A fitted model's guesses (not calculations)

| compound | functional | remark | result |
|---|---|---|---|
| hexagonal Mg₃BN₃ (10-12) on cubic BeSe (100) | ML-r²SCAN+rVV10 with HSE06 band edges | - | Ev(Mg₃BN₃) - Ev(BeSe) -0.49 eV |
| monolayer BiOI on ZrSiTe | ML-r²SCAN+rVV10 with HSE06 band edges | this method failed a lab check | electron Schottky barrier 0.10 eV |